These notes report only estimates from a machine-learned model of what the named methods would give, not calculations or measurements. Some random noise has been added.

With exchange and correlation described by ML-r2SCAN, the interfacial segregation energy for YGa2 (relaxed from COD 1523117) on Si(111) with interstitial Hf at the interface (remark: an idealized interface) is -0.93 eV.
In this work, the segregation energy for an interstitial Zn atom at the interface between NbCrN and Si(001) (remark: an idealized interface) at the ML-r2SCAN level is -2.5 eV.
If ML-r2SCAN is used for an interstitial Pt atom at the buried interface of AuCu3-covered Si(001) (remark: an idealized interface), the resulting interface segregation energy is -1.02 eV.
ML-r2SCAN puts the interfacial segregation energy for a single S interstitial in the interfacial region of Sn (white tin)/Si(110) (remark: an idealized interface) at -2.3 eV.
Here the best-site segregation energy for the Pt interstitial at the interface of Ge(111) with an overlayer of Yb (remark: an idealized interface) is given by ML-r2SCAN as -3.3 eV.
For Ta2Ni on Si(001) with a substitutional B atom at the interface (remark: an idealized interface), the bulk-to-interface segregation energy at the ML-r2SCAN level of theory is -0.75 eV.
